# Output of a DFT surrogate for possibly hypothetical materials

## bilayer NbFeTe2
ML-r²SCAN+rVV10 results
remark: this method failed a lab check
work of separation W_sep: 0.356 J/m^2

## Al0.625Ga0.375As0.375Sb0.625/In0.125Ga0.875As0.125Sb0.875 on InSb(001)
ML-HSE06+SOC results
remark: this method failed a lab check
Ec(second layer) - Ec(first layer): -0.38 eV

## In(101)/Pb-terminated PbTiO3(100)
ML-r²SCAN+rVV10 results
remark: this method failed a lab check
W_sep: 0.52 J/m^2

## a-LaSiZrOxNy (La:Si:Zr = 48:39:13, O:N = 45:55)
ML-DFT (r2SCAN) results
remark: a learned potential made the glass
static dielectric constant ε0: 21.1

## a-SiTiScOxNy (Si:Ti:Sc = 36:32:32, O:N = 62:38)
ML-DFT (r2SCAN) results
remark: a learned potential made the glass
estimated Eg including tail states: 2.21 eV

## La-Rh-Sn-Bi compound La4RhSnBi [Cmcm]
ML-DFT (r2SCAN) results
Drude plasma energy ħΩ_p: 1.97 eV

## cesium cadmium tin telluride (Cs2CdSnTe4) [I-4], Cs on the Sn site (Cs_Sn)
ML-hybrid DFT (HSE06) results
remark: further charges may be stable
charge-state transition level (0/-) referenced to the VBM: 0.66 eV

## a-In0.32Sn0.3La0.24Si0.14O1.72
ML-DFT (r2SCAN) results
remark: a learned potential made the glass
static dielectric constant ε0: 15.9

## a-Al8B68H13N11 (ρ = 2.591 g/cm³)
ML-r²SCAN+rVV10 results
remark: a learned potential made the glass
modulus of elasticity in tension: 358 GPa

## Fe-Ir compound Fe2Ir3 [I4/mmm], (001)-oriented surface
ML-DFT (r2SCAN) results
vacuum work function: 5.20 eV

## Dy-Au-Al compound DyAu3Al8 [P3m1]
ML-DFT (r2SCAN) results
bulk elastic modulus: 110 GPa

## Ga2Si2O7 [C2/m], Ga vacancy (V_Ga), at the chemical potential limit most favorable to the defect
ML-r²SCAN with HSE06 band edges results
remark: further charges may be stable
formation energy with the Fermi level at midgap: 4.40 eV